Estimates from a network trained on simulations for real and hypothetical materials (not calculations).

Calculations on Mn solute in Ta at 600 K with ML-r2SCAN meta-GGA yield a free energy of segregation to grain boundaries of -0.70 eV.

Calculations on I in Au at 750 K with ML-r2SCAN meta-GGA yield a free energy of segregation to grain boundaries of -0.67 eV.

With ML-r2SCAN meta-GGA, we obtain for Be in Al at 750 K a free energy of segregation to grain boundaries of -0.37 eV.

Calculations on Mn solute in Cu at 800 K with ML-r2SCAN meta-GGA yield a free energy of segregation to grain boundaries of -0.23 eV.

With ML-r2SCAN meta-GGA, we obtain for F in Al at 400 K a free energy of segregation to grain boundaries of -0.79 eV.

With ML-r2SCAN meta-GGA, we obtain for Bi solute in Cu at 900 K a free energy of segregation to grain boundaries of -1.00 eV.

With ML-r2SCAN meta-GGA, we obtain for In solute in Ni at 450 K a free energy of segregation to grain boundaries of -0.74 eV.

With ML-r2SCAN meta-GGA, we obtain for Sc in Al at 700 K a free energy of segregation to grain boundaries of -0.37 eV.

Calculations on S solute in hcp Co at 600 K with ML-r2SCAN meta-GGA yield a free energy of segregation to grain boundaries of -0.95 eV.

With ML-r2SCAN meta-GGA, we obtain for Os in Au at 800 K a free energy of segregation to grain boundaries of -0.10 eV.

With ML-r2SCAN meta-GGA, we obtain for Mn solute in Ni at 450 K a free energy of segregation to grain boundaries of -0.22 eV.

With ML-r2SCAN meta-GGA, we obtain for Bi solute in Rh at 600 K a free energy of segregation to grain boundaries of -0.94 eV.

With ML-r2SCAN meta-GGA, we obtain for Fe solute in Al at 900 K a free energy of segregation to grain boundaries of -0.34 eV.

Calculations on Cl solute in Ag at 700 K with ML-r2SCAN meta-GGA yield a free energy of segregation to grain boundaries of -0.48 eV.

With ML-r2SCAN meta-GGA, we obtain for C in Ni at 600 K a free energy of segregation to grain boundaries of -0.81 eV.

With ML-r2SCAN meta-GGA, we obtain for Ga solute in Ru at 600 K a free energy of segregation to grain boundaries of -0.53 eV.

With ML-r2SCAN meta-GGA, we obtain for Ta solute in Pd at 850 K a free energy of segregation to grain boundaries of -0.03 eV.

With ML-r2SCAN meta-GGA, we obtain for As solute in Mo at 500 K a free energy of segregation to grain boundaries of -1.27 eV.

Calculations on Ir solute in Al at 750 K with ML-r2SCAN meta-GGA yield a free energy of segregation to grain boundaries of -0.62 eV.

With ML-r2SCAN meta-GGA, we obtain for S solute in Co at 600 K a free energy of segregation to grain boundaries of -1.05 eV.

Calculations on Re in Cu at 500 K with ML-r2SCAN meta-GGA yield a free energy of segregation to grain boundaries of -0.26 eV.

Calculations on H solute in Rh at 500 K with ML-r2SCAN meta-GGA yield a free energy of segregation to grain boundaries of -0.39 eV.

With ML-r2SCAN meta-GGA, we obtain for Se solute in Ta at 900 K a free energy of segregation to grain boundaries of -1.64 eV.

With ML-r2SCAN meta-GGA, we obtain for H in Cu at 750 K a free energy of segregation to grain boundaries of -0.20 eV.

With ML-r2SCAN meta-GGA, we obtain for Ga solute in Al at 900 K a free energy of segregation to grain boundaries of -0.24 eV.

Calculations on Sn solute in Ta at 650 K with ML-r2SCAN meta-GGA yield a free energy of segregation to grain boundaries of -0.44 eV.

Calculations on Sc solute in Cu at 900 K with ML-r2SCAN meta-GGA yield a free energy of segregation to grain boundaries of -0.78 eV.

Calculations on Sb solute in Cu at 800 K with ML-r2SCAN meta-GGA yield a free energy of segregation to grain boundaries of -0.71 eV.

With ML-r2SCAN meta-GGA, we obtain for Mn solute in Rh at 450 K a free energy of segregation to grain boundaries of -0.14 eV.

With ML-r2SCAN meta-GGA, we obtain for S solute in Ru at 550 K a free energy of segregation to grain boundaries of -1.68 eV.

With ML-r2SCAN meta-GGA, we obtain for Rh solute in Ti at 900 K a free energy of segregation to grain boundaries of -0.51 eV.

With ML-r2SCAN meta-GGA, we obtain for Tl in Al at 900 K a free energy of segregation to grain boundaries of -0.73 eV.